Estimated by a model fitted to DFT

formula; space group; system; functional; migration barrier [eV]
ZrO2; P21/c; Co hopping between interstitial positions, monoclinic, neutral charge state; surrogate r2SCAN meta-GGA; 1.89
SiC; F-43m; diffusion of the Co_Si-Vac_Si complex, 3C, 2+ charge state; ML-predicted r2SCAN meta-GGA; 5.5
ZnSe; F-43m; Ag hopping between interstitial positions, zinc-blende, 2+ charge state; ML-predicted r2SCAN meta-GGA; 0.46
TiO2; P42/mnm; Pd hopping between interstitial positions, rutile, neutral charge state; ML-HSE06 hybrid DFT; 0.64
LiTaO3; R3c; Pt hopping between interstitial positions, rhombohedral, 1+ charge state; ML-HSE06 hybrid DFT; 1.65